Predictions of a model fitted to DFT (not calculations).

Calculations on the junction between CaZrxSn1−xO3 (x = 0.75) and LaAlxIn1−xO3 (x = 0.5), (001) orientation, at the in-plane lattice constant of SrTiO3 with an ML model of a dielectric-dependent hybrid + spin-orbit coupling (remark: this method failed a lab check) yield a band offset CBM(LaAl0.5In0.5O3) − CBM(CaZr0.75Sn0.25O3) of 0.3 eV.
Calculations on the junction between β-Ga2O3 and β-(InxGa1−x)2O3 (x = 0.25), (−201) orientation, at the in-plane lattice constant of β-Al0.25Ga1.75O3 with an ML model of a dielectric-dependent hybrid + spin-orbit coupling (remark: this method failed a lab check) yield a band offset CBM(β-In0.5Ga1.5O3) − CBM(β-Ga2O3) of -0.2 eV.
Calculations on the junction between β-(InxGa1−x)2O3 (x = 0.125) and β-Al0.75In0.5Ga0.75O3, (001) orientation, at the in-plane lattice constant of β-Lu2O3 with an ML model of a dielectric-dependent hybrid + spin-orbit coupling (remark: this method failed a lab check) yield a band offset CBM(β-Al0.75In0.5Ga0.75O3) − CBM(β-In0.25Ga1.75O3) of 0.3 eV.
Calculations on the junction between SrHfxGe1−xO3 (x = 0.25) and BaxCa1−xTiO3 (x = 0.5), (001) orientation, at the in-plane lattice constant of KNbO3 with an ML model of a dielectric-dependent hybrid + spin-orbit coupling (remark: this method failed a lab check) yield a band offset CBM(Ba0.5Ca0.5TiO3) − CBM(SrHf0.25Ge0.75O3) of -0.8 eV.
With an ML model of a dielectric-dependent hybrid + spin-orbit coupling, we obtain for the junction between PbZrxSn1−xO3 (x = 0.75) and KTaO3, (001) orientation, at the in-plane lattice constant of LaInO3 (remark: this method failed a lab check) a band offset CBM(KTaO3) − CBM(PbZr0.75Sn0.25O3) of -0.6 eV.
Calculations on the junction between KNbO3 and CaZrxTi1−xO3 (x = 0.75), (001) orientation, at the in-plane lattice constant of PbZr0.75Sn0.25O3 with an ML model of a dielectric-dependent hybrid + spin-orbit coupling (remark: this method failed a lab check) yield a band offset CBM(CaZr0.75Ti0.25O3) − CBM(KNbO3) of 1.4 eV.
Calculations on K0.5Ag0.5NbO3/K0.5Na0.5Ta0.75Nb0.25O3 on SrSnO3(001) with an ML model of a dielectric-dependent hybrid + spin-orbit coupling (remark: this method failed a lab check) yield a band offset CBM(K0.5Na0.5Ta0.75Nb0.25O3) − CBM(K0.5Ag0.5NbO3) of 0.5 eV.
With an ML model of a dielectric-dependent hybrid + spin-orbit coupling, we obtain for NaTaO3/Sr0.5Ca0.5SnO3 on Ba0.5Pb0.5Hf0.5Ti0.5O3(001) (remark: this method failed a lab check) a band offset CBM(Sr0.5Ca0.5SnO3) − CBM(NaTaO3) of -0.2 eV.
With an ML model of a dielectric-dependent hybrid + spin-orbit coupling, we obtain for the junction between K0.5Na0.5Nb0.5Sb0.5O3 and PbZrO3, (001) orientation, at the in-plane lattice constant of La0.5Y0.5ScO3 (remark: this method failed a lab check) a band offset CBM(PbZrO3) − CBM(K0.5Na0.5Nb0.5Sb0.5O3) of 0.1 eV.
Calculations on the junction between β-AlGaO3 and β-(AlxIn1−x)2O3 (x = 0.75), (001) orientation, at the in-plane lattice constant of β-Al0.5Ga1.5O3 with an ML model of a dielectric-dependent hybrid + spin-orbit coupling (remark: this method failed a lab check) yield a band offset CBM(β-Al1.5In0.5O3) − CBM(β-AlGaO3) of -0.2 eV.
With an ML model of a dielectric-dependent hybrid + spin-orbit coupling, we obtain for the junction between β-AlGaO3 and β-Ga2O3, (010) orientation, at the in-plane lattice constant of β-In0.25Ga1.75O3 (remark: this method failed a lab check) a band offset CBM(β-Ga2O3) − CBM(β-AlGaO3) of -1.0 eV.
Calculations on β-AlIn0.25Ga0.75O3/β-Ga2O3 on β-Al0.75In0.5Ga0.75O3(001) with an ML model of a dielectric-dependent hybrid + spin-orbit coupling (remark: this method failed a lab check) yield a band offset CBM(β-Ga2O3) − CBM(β-AlIn0.25Ga0.75O3) of -0.5 eV.
With an ML model of a dielectric-dependent hybrid + spin-orbit coupling, we obtain for Sr0.5Pb0.5HfO3/KTa0.5Sb0.5O3 on Sr0.5Pb0.5SnO3(001) (remark: this method failed a lab check) a band offset CBM(KTa0.5Sb0.5O3) − CBM(Sr0.5Pb0.5HfO3) of -0.7 eV.
With an ML model of a dielectric-dependent hybrid + spin-orbit coupling, we obtain for β-In0.25Ga1.75O3/β-Al0.25In0.25Ga1.5O3 on β-Al1.25In0.5Ga0.25O3(−201) (remark: this method failed a lab check) a band offset CBM(β-Al0.25In0.25Ga1.5O3) − CBM(β-In0.25Ga1.75O3) of 0.1 eV.
With an ML model of a dielectric-dependent hybrid + spin-orbit coupling, we obtain for the junction between NaNbO3 and SrSnxTi1−xO3 (x = 0.25), (001) orientation, at the in-plane lattice constant of SrZr0.5Ti0.5O3 (remark: this method failed a lab check) a band offset CBM(SrSn0.25Ti0.75O3) − CBM(NaNbO3) of 0.5 eV.
Calculations on LaScO3/NaSbO3 on KNbO3(001) with an ML model of a dielectric-dependent hybrid + spin-orbit coupling (remark: this method failed a lab check) yield a band offset CBM(NaSbO3) − CBM(LaScO3) of -3.9 eV.